Estimated by a model fitted to DFT

ML-estimated HSE predicts that migration of the Nb interstitial in LiTaO3 (R3c, No. 161) (rhombohedral, q = +3) has a migration barrier of 2.21 eV.
ML-estimated r²SCAN gives W migration by the interstitial mechanism in GaP (F-43m) (zinc-blende, charge 0) a migration barrier of 1.17 eV.
surrogate r²SCAN predicts that migration of the S_C–V_C pair in SiC (F-43m, No. 216) (3C, q = +2) has a migration barrier of 5.15 eV.
ML-r²SCAN gives migration of the Zr interstitial in In2O3 (Ia-3, No. 206) (bixbyite, q = +2) a migration barrier of 1.87 eV.
ML-predicted r²SCAN gives migration of the B interstitial in GeO2 (P3121, No. 152) (α-quartz, q = -1) a migration barrier of 2 eV.
ML-predicted r²SCAN gives migration of the Nb interstitial in La2O3 (P-3m1, No. 164) (hexagonal, q = +5) a migration barrier of 1.8 eV.
surrogate r²SCAN predicts that Cl migration by the interstitial mechanism in C (Fd-3m) (diamond-cubic, charge 0) has a migration barrier of 3.75 eV.
ML-estimated HSE predicts that Be migration by the interstitial mechanism in YF3 (Pnma) (orthorhombic, charge +2) has a migration barrier of 1.01 eV.
estimated r²SCAN predicts that migration of the W_N–V_N pair in TiN (Fm-3m, No. 225) (rock-salt) has a migration barrier of 3.79 eV.
ML-predicted HSE gives migration of the Si interstitial in Ge (Fd-3m, No. 227) (diamond-cubic, q = +1) a migration barrier of 0.73 eV.
ML-estimated r²SCAN predicts that migration of the Cd_Si–V_Si pair in Si (Fd-3m, No. 227) (diamond-cubic, q = 0) has a migration barrier of 1.76 eV.
ML-estimated HSE gives migration of the Pd interstitial in Si3N4 (P63/m, No. 176) (β-phase, q = +2) a migration barrier of 0.41 eV.
estimated r²SCAN predicts that migration of the Mn interstitial in HfO2 (P21/c, No. 14) (monoclinic, q = 0) has a migration barrier of 2.61 eV.
surrogate HSE predicts that migration of the Sb interstitial in Y3Al5O12 (Ia-3d, No. 230) (garnet, q = +5) has a migration barrier of 1.96 eV.
ML-r²SCAN predicts that migration of the N interstitial in Ga2O3 (C2/m, No. 12) (β-phase, q = -1) has a migration barrier of 1.26 eV.
ML-estimated r²SCAN predicts that migration of the Ti interstitial in BeO (P63mc, No. 186) (wurtzite, q = +4) has a migration barrier of 2.58 eV.
estimated HSE gives migration of the Ge interstitial in SnO2 (P42/mnm, No. 136) (rutile, q = +2) a migration barrier of 0.97 eV.
estimated HSE predicts that migration of the Co interstitial in ZnTe (F-43m, No. 216) (zinc-blende, q = 0) has a migration barrier of 0.31 eV.
estimated r²SCAN gives migration of the Mo interstitial in ZnS (F-43m, No. 216) (zinc-blende, q = +1) a migration barrier of 0.87 eV.
estimated r²SCAN predicts that migration of the Pd interstitial in TiO2 (I41/amd, No. 141) (anatase, q = +3) has a migration barrier of 1.22 eV.
ML-estimated r²SCAN gives migration of the Cu interstitial in Al2O3 (C2/m, No. 12) (θ-phase, q = +2) a migration barrier of 0.33 eV.
estimated r²SCAN gives migration of the Ga interstitial in Cu2O (Pn-3m, No. 224) (cuprite, q = +1) a migration barrier of 0.52 eV.
ML-HSE gives Ti migration by the vacancy mechanism in ZnSe (F-43m) (zinc-blende, on Zn's site, paired with a vacancy of Zn, charge -2) a migration barrier of 1.53 eV.
ML-r²SCAN predicts that migration of the Pd interstitial in AlAs (F-43m, No. 216) (zinc-blende, q = +2) has a migration barrier of 0.76 eV.
ML-r²SCAN predicts that Ta migration by the interstitial mechanism in SnO (P4/nmm) (tetragonal, charge +1) has a migration barrier of 1.08 eV.
ML-estimated r²SCAN predicts that migration of the Mo_Si–V_Si pair in TiSi2 (Fddd, No. 70) (C54) has a migration barrier of 1.7 eV.
ML-HSE predicts that migration of the S interstitial in CaF2 (Fm-3m, No. 225) (fluorite-type, q = -2) has a migration barrier of 0.91 eV.
ML-estimated HSE predicts that As migration by the interstitial mechanism in LaAlO3 (R-3c) (rhombohedral, charge +5) has a migration barrier of 2.77 eV.
ML-r²SCAN predicts that migration of the B interstitial in AlN (P63mc, No. 186) (wurtzite, q = +1) has a migration barrier of 1.25 eV.
ML-estimated HSE gives migration of the Ge_Mg–V_Mg pair in MgO (Fm-3m, No. 225) (rock-salt, q = -2) a migration barrier of 2.21 eV.
estimated r²SCAN predicts that Ge migration by the interstitial mechanism in GaSb (F-43m) (zinc-blende, charge +2) has a migration barrier of 1.15 eV.
surrogate r²SCAN predicts that migration of the F interstitial in Ir (Fm-3m, No. 225) (fcc) has a migration barrier of 1.23 eV.